ML estimates for materials that may not exist (not first-principles results)

an ML model of a dielectric-dependent hybrid+SOC run on PbTiO3/LaScO3 heterojunction grown on PbTiO3(001) (remark: this method failed a lab check) finished: VBO (PbTiO3 − LaScO3) = 0.99 eV
ML-r2SCAN+rVV10 run on RuAl(110) on V-ended VB2(0001) (aluminium diboride structure) (remark: this method failed a lab check) finished: ideal work of separation (W_sep) = 5.30 J/m^2
ML-r2SCAN meta-GGA run on InSnK (P3m1), temperature: 300 finished: mean κ_lat at 300 K with no phonon–isotope scattering (r2SCAN phonon BTE) = 1.87 W/m-K
ML-r2SCAN+rVV10 with HSE06 band edges run on Ba2ZnO3(001) (C2/c) with a CdS(110) (F-43m) overlayer finished: VBO (CdS − Ba2ZnO3) = 0.36 eV
ML-r2SCAN and r2SCAN+rVV10 run on Mg2BaSb2 (P-3m1) finished: ion-clamped dielectric constant = 8.8
ML-r2SCAN meta-GGA run on amorphous Zn86Sn14 oxide (remark: a learned potential made the glass) finished: static dielectric constant = 13.2
ML-r2SCAN meta-GGA run on GaCuTe3 (Pnma), (100)-oriented surface finished: work function = 5.03 eV
an ML model of a dielectric-dependent hybrid+SOC run on BiAlO3/K0.5Ag0.5Ta0.5Sb0.5O3 heterojunction grown on Ba0.5Pb0.5TiO3(001) (remark: this method failed a lab check) finished: CBO (K0.5Ag0.5Ta0.5Sb0.5O3 − BiAlO3) = 1.36 eV
ML-r2SCAN meta-GGA run on W2AgSrO8 (P-1) finished: valence-band hole effective mass = 2.11 m0
ML-r2SCAN meta-GGA run on a-SiAlYOx (Si:Al:Y = 54:27:19) (remark: a learned potential made the glass) finished: formation energy per atom (ΔE_f) = -3.14 eV atom⁻¹
ML-r2SCAN+rVV10 run on C6H8NNaO5 (Ima2) finished: valence-band hole effective mass = 5.2 m0
ML-r2SCAN meta-GGA run on a-ScSiTaAlOx (Sc:Si:Ta:Al = 75:18:5:2) (remark: a learned potential made the glass) finished: predicted electronic gap counting tail states = 4.11 eV
ML-HSE06 hybrid DFT run on HfWNaS4 (Imma), (110)-oriented surface, from the bulk band edges finished: ionization potential = 4.94 eV
ML-r2SCAN+rVV10 with HSE06 band edges run on calcium selenide (Fm-3m), Li substituting for Ca (Li_Ca) (remark: further charges may be stable) finished: (0/-1) charge transition level above the VBM = 0.29 eV
ML-r2SCAN meta-GGA run on ScCo2Si4 (Pnma), (101) surface finished: work function = 4.45 eV
ML-r2SCAN meta-GGA run on AuPd2Ni2 (P4/mmm) finished: incompressibility = 178 GPa
ML-r2SCAN+rVV10 with HSE06 band edges run on Al3Ba3Sb5 (R-3c), antisite Al on the Sb sublattice (Al_Sb), defect formation energy minimized over growth conditions (remark: further charges may be stable) finished: defect formation energy with E_F halfway between the VBM and CBM = 1.73 eV
an ML model of a dielectric-dependent hybrid+SOC run on BaHf0.75Ti0.25O3/BaTiO3 heterojunction grown on La0.5Bi0.5Al0.25In0.75O3(001) (remark: this method failed a lab check) finished: VBO (BaHf0.75Ti0.25O3 − BaTiO3) = -0.55 eV
ML-r2SCAN meta-GGA run on Mn3Pt gate electrode on a-SiO2 (remark: a learned potential made the glass; this method failed a lab check) finished: effective work function = 4.50 eV
ML-r2SCAN meta-GGA run on a-TaNbLaOx (Ta:Nb:La = 55:26:19) (remark: a learned potential made the glass) finished: static dielectric constant = 20.2
ML-r2SCAN+rVV10 run on CdFr2SiSe4 (Pca21) finished: incompressibility = 21.1 GPa
ML-r2SCAN+rVV10 run on a-GeSbS (atomic ratio Ge:Sb:S = 20:40:40) (remark: a learned potential made the glass) finished: mass density ρ_m = 4.53 g cm⁻³
ML-r2SCAN meta-GGA run on In3Rh9Y3Ge2 (P-62m) finished: plasma energy = 2.96 eV
ML-r2SCAN meta-GGA run on Ti solute in Cu at 750 K finished: intergranular segregation free energy = -0.43 eV
ML-r2SCAN meta-GGA run on AuNb4C2Se (P-6m2) finished: predicted VBM–CBM gap = 0.00 eV
ML-r2SCAN+rVV10 run on ScNb6I18 (R-3), (10-14) surface, from the bulk band edges finished: ionization potential = 5.39 eV
ML-r2SCAN+rVV10 run on a-Si-Al-O-N (cation ratio Si:Al = 66:34, N/(N+O) = 0.05) (remark: a learned potential made the glass) finished: formation energy per atom (E_form) = -2.90 eV atom⁻¹
ML-r2SCAN meta-GGA run on Fe2NbS2 (I4/mmm) finished: plasma energy = 2.70 eV
ML-r2SCAN meta-GGA run on Be2Hf3C4 (Pnnm), (101)-oriented surface finished: surface formation energy = 2.22 J/m^2
ML-HSE06 on a learned potential's paths run on Ta4Ra5O15 (P-3c1), Ra vacancy migration, ion charge: 2, path: the easiest finished: activation barrier for hopping = 0.94 eV
ML-r2SCAN+rVV10 run on V4Ta2Sr2O17 (C2) finished: predicted VBM–CBM gap = 2.96 eV
ML-r2SCAN+rVV10 with HSE06 band edges run on TeO3(0001) (R-3c) with a CdSe(10-10) (P63mc) overlayer finished: VBO (CdSe − TeO3) = 2.32 eV